These notes report only estimates from a machine-learned model of what the named methods would give, not calculations or measurements. Some random noise has been added.

Going by ML-estimated hybrid DFT (HSE06), the pairing energy (neutral defects, positive means attraction) for a pair made of iron at an interstitial site and sodium at an interstitial site (Feᵢ–Naᵢ) in Te1 Zn1 should be about 1.4 eV.
Result for the Ti-Li pair (Tiᵢ–Li_Y) in cubic yttrium(III) oxide, ML-estimated hybrid DFT (HSE06) level, binding energy of the complex (neutral pair from neutral constituents, isolated defects minus complex): 8.1 eV.
When the NbCr2/Si(111) heterointerface hosting an interstitial Zr atom (remark: an idealized interface) is treated with ML-estimated DFT (r2SCAN), the segregation energy (best interface site versus semiconductor bulk, negative values favour pile-up) is about -2.6 eV.
ML-estimated hybrid DFT (HSE06) | a substitutional hafnium atom neighboring a chlorine interstitial in diamond cubic elemental silicon | pair binding energy (energy cost of separating the pair) for neutral pair from neutral constituents | 2.0 eV
Our ML-estimated r²SCAN+rVV10 estimate of the relaxed separation work (lower of the values for leaving the impurity on the film or on the substrate) for a film of Pt(001) on SrF2(111) with 6.1 atoms/nm² of H at the interface (remark: this method failed a lab check: a work of adhesion's change between two substrates) is 0.45 J/m2.
The ML-estimated hybrid DFT (HSE06) prediction for the incremental binding energy (separate cluster and interstitial minus the combined complex, all neutral) of an interstitial Ni atom added to a vacancy whose nearest neighbours include three P in diamond cubic silicon is 3.4 eV.
Question: For a vacancy with one C and one Zn on neighbouring lattice sites in diamond cubic Si (Fd-3m), what is the vacancy-dopant cluster binding energy (amount by which the neutral cluster lies below all its isolated neutral parts) in ML-estimated hybrid DFT (HSE06)? Answer: about 2.1 eV.
In the case of one O atom in an interstitial position at the Ta2AlC (MAX phase)/Si(111) interface (remark: an idealized interface), the solute segregation energy (energy with the dopant at its preferred interface site less that with it in the semiconductor) from ML-estimated DFT (r2SCAN) is -0.51 eV.
Modelling K(110) in contact with GaN(10-10) across an interface containing 12.6 P atoms per square nanometre (remark: this method failed its lab check) with ML-estimated r²SCAN+rVV10, one finds that the relaxed adhesion energy (work per area to split the interface, minimized over which surface keeps the impurity) is about 1.01 J/m2.
The predicted pair dissociation energy (energy needed to split the neutral pair into isolated neutral defects) for Re substituting for Te next to the V_Te defect in 1L-MoTe2, using ML-estimated hybrid DFT (HSE06), is 0.1 eV.
Method: ML-estimated DFT (r2SCAN); property: minimum segregation energy (interface minus semiconductor interior, at the most favourable site); structure: Ge on a host lattice site where TiPt3 meets Si(001) (remark: an idealized interface); value: 0.08 eV.
Going by ML-estimated DFT (r2SCAN), the impurity-modified work of separation for VB(111) coated with Re(0001), with 1.0e15 atoms/cm² of S at the boundary (remark: not checked against measurements) should be 1.1 J/m2.
